# Surrogate-model predictions for materials that may not exist (not calculations)

[ML-DFT-r2SCAN] Cs₄NaB₂S₃F₂₃ (space group P-1): formation enthalpy = -2.57 eV atom⁻¹
[ML-r²SCAN+rVV10] C₄H₉NO₄S (space group Pc): mh* = 9.0 m0
[ML-DFT-r2SCAN] amorphous Mo58Zr24Ti18 oxide (remark: a learned potential made the glass): static dielectric constant = 15.9
[ML-DFT-r2SCAN] Pt2SnZr (space group P-6m2): K0 = 175 GPa